Estimates from a network trained on simulations (not simulated directly):

When NaTaO3(120) (orthorhombic perovskite type) covered by CuAu(101) is calculated with ML-r²SCAN+rVV10 with HSE06 band edges, the Schottky barrier Φn is 0.38 eV.
When YF3(010) (β-YF3 type) covered by Be(0001) is calculated with ML-r²SCAN+rVV10 with HSE06 band edges, the Schottky barrier Φn is 4.01 eV.
When YPO4(100) (zircon type) covered by Cu(111) is calculated with ML-r²SCAN+rVV10 with HSE06 band edges, the Schottky barrier Φn is 3.64 eV.
We ran ML-r²SCAN+rVV10 with HSE06 band edges on Co(0001) on Sr-ended SrHfO3(010) (orthorhombic perovskite structure) and found that its Schottky barrier Φn is 2.30 eV.
We ran ML-r²SCAN+rVV10 with HSE06 band edges on Ca-terminated CaTiO3(010) (orthorhombic perovskite type) covered by Cu3Au(111) and found that its Schottky barrier Φn is 1.29 eV.
When AlF3(10−10) (rhombohedral trifluoride type) covered by Hf(0001) is calculated with ML-r²SCAN+rVV10 with HSE06 band edges, the Schottky barrier Φn is 3.18 eV.
We ran ML-r²SCAN+rVV10 with HSE06 band edges on LiTaO3(11−20) (lithium niobate type) covered by Pb(001) and found that its Schottky barrier Φn is 0.95 eV.
When NaCl(110) (rock salt type) covered by Hf(0001) is calculated with ML-r²SCAN+rVV10 with HSE06 band edges, the Schottky barrier Φn is 1.52 eV.
We ran ML-r²SCAN+rVV10 with HSE06 band edges on NaTaO3(120) (orthorhombic perovskite type) covered by Pt3Sn(111) and found that its Schottky barrier Φn is 0.64 eV.
We ran ML-r²SCAN+rVV10 with HSE06 band edges on ZrO2-terminated BaZrO3(001) (cubic perovskite type) covered by Tl(0001) and found that its Schottky barrier Φn is 1.48 eV.
We ran ML-r²SCAN+rVV10 with HSE06 band edges on La-terminated La2SiO5(010) (X1 oxyorthosilicate type) covered by Al(001) and found that its Schottky barrier Φn is 1.79 eV.
When ZrSiO4(101) (zircon type) covered by Tl(0001) is calculated with ML-r²SCAN+rVV10 with HSE06 band edges, the Schottky barrier Φn is 2.65 eV.
When Tl(0001) on Li2O(110) (antifluorite structure) is calculated with ML-r²SCAN+rVV10 with HSE06 band edges, the Schottky barrier Φn is 3.53 eV.
We ran ML-r²SCAN+rVV10 with HSE06 band edges on Li2SiO3(100) (lithium metasilicate type) covered by Nb(110) and found that its Schottky barrier Φn is 2.08 eV.
When NiAl(110) on In2O3(110) (bixbyite structure) is calculated with ML-r²SCAN+rVV10 with HSE06 band edges, the Schottky barrier Φn is -0.34 eV.
We ran ML-r²SCAN+rVV10 with HSE06 band edges on Ir(001) on NaCl(001) (rock salt structure) and found that its Schottky barrier Φn is 3.17 eV.